La2Hf3O9 (I-4m2) / ML-HSE06 hybrid DFT / static permittivity 32.1
RbLiCeO<sub>3</sub> (Cmcm, #63), (010) surface plane / ML-r2SCAN meta-GGA / surface energy 0.38 J/m2
CrCGa (Pnma, #62), (101) surface plane / ML-DFT (PBEsol) / work function 4.41 eV
Sc<sub>5</sub>Ga<sub>2</sub>Sn<sub>2</sub> (Cmce, #64), (100) surface plane / ML-r2SCAN meta-GGA / work function 4.56 eV